Surrogate-model predictions

- cubic BN, P_N-Cl_i pair: ML-HSE06 association energy for P_N(0) + Cl_i(-1) → P_N–Cl_i(-1) 0.58 eV
- β-Si3N4, Al on Si's site next to Sn on Si's site: ML-predicted HSE06 (remark: shallow levels aren't counted) transition level for 0/-1 relative to the VBM 0.68 eV